Estimated by a model fitted to DFT

According to ML-r2SCAN+rVV10, fcc Cu(110) on cubic CuCl(110) (remark: this method failed a lab check: work of separation) has a work per unit area to separate the interface into two free surfaces of 1.5 J m⁻². At the ML-r2SCAN+rVV10 level, R-3m RbDyO2(10-14) on Fm-3m SrS(100) shows a work per unit area to separate the interface into two free surfaces of 0.5 J m⁻². At the ML-r2SCAN+rVV10 level, orthorhombic Cu2SnTe3(010) on cubic TiW(100) [bcc (100)] shows a work per unit area to separate the interface into two free surfaces of 2.6 J m⁻². At the ML-r2SCAN+rVV10 level, C2 Ni5Ge3(110) on P63/mmc Zr(10-11) shows a work per unit area to separate the interface into two free surfaces of 4.2 J m⁻². According to ML-r2SCAN+rVV10, β-Co(100) on tetragonal TiAl(110) has a work per unit area to separate the interface into two free surfaces of 4.4 J m⁻². At the ML-r2SCAN+rVV10 level, hexagonal ScB2(0001) on hexagonal BeO(11-20) (remark: this method failed a lab check: work of separation) shows a work per unit area to separate the interface into two free surfaces of 1.2 J m⁻². According to ML-r2SCAN+rVV10, β-Ta2N(0001) on bcc Cs(100) has a work per unit area to separate the interface into two free surfaces of 1.3 J m⁻². At the ML-r2SCAN+rVV10 level, hexagonal AlN(0001)A on trigonal MgI2(0001) shows a work per unit area to separate the interface into two free surfaces of 0.3 J m⁻².